Rough figures, taken from calculations and perturbed at random

zircon-type ZrSiO4, substitutional P on the Si sublattice beside P on the Si site / approximate HSE06 (remark: some electrons of P_Si–P_Si(-4) may be the host's own; P_Si–P_Si(-4) may not be converged) / -2/-4 thermodynamic level (from VBM) 6.12 eV
InGaZnO4 (P2/m), 1NN complex of the V_Zn defect with one Al atom in place of a host Zn atom, an ordered alloy / approximate HSE06 (remark: the host may rearrange around Al_Zn–v_Zn(+2); a lower state of Al_Zn–v_Zn(+2) may be missing) / +2/-1 level relative to the VBM 0.86 eV
HfO2 (Pca21), Ta_Hf-H_i pair / approximate HSE06 / 0/-1 ionization level above the VBM 5.24 eV
α-Al2O3, nearest-neighbour configuration of F on the O sublattice and a vacancy on the O sublattice / approximate HSE06 / transition level above valence band (+1/0) 6.49 eV
wurtzite GaN, first-neighbour pair formed by Cd on the Ga sublattice and Ga at an interstitial site / approximate HSE06 / (+2/0) level measured from the valence band maximum 2.85 eV
α-quartz SiO2, S on O's site next to a vacancy of O / approximate HSE06 (remark: S_O–v_O(-2) has rearranged away from the named sites; the host may rearrange around S_O–v_O(-2)) / transition level above valence band (-1/-2) 7.77 eV
bixbyite In2O3, Mg occupying one In site and a vacant In site side by side / approximate HSE06 / transition level for 0/-1 relative to the VBM 1.87 eV
rutile SnO2, Nb on the Sn sublattice next to a single O vacancy / approximate HSE06 (remark: at or just beyond a band edge in HSE06) / position of the +1/0 level above the VBM 3.03 eV
silicon, H atom at an interstitial site beside substitutional Ag on the Si sublattice / approximate HSE06 / position of the 0/-1 level above the VBM 0.73 eV
HfSiO4 (I41/amd), N on the O sublattice next to Al on the Si sublattice / approximate HSE06 (remark: Al_Si–N_O(+6) has rearranged away from the named sites; Al_Si–N_O(+6) may not be converged; Al_Si–N_O(+4) has rearranged away from the named sites) / transition level above valence band (+6/+4) 0.66 eV
wurtzite AlN (P63mc), single Ti atom replacing Al adjacent to the O_N substitutional defect / approximate HSE06 / transition level above valence band (+2/+1) 2.48 eV
In0.5Ga0.5As, with In and Ga in alternate (001) planes (the real alloy is mostly random), Si_Ga-V_As pair / approximate HSE06 / transition level above valence band (+2/+1) -0.08 eV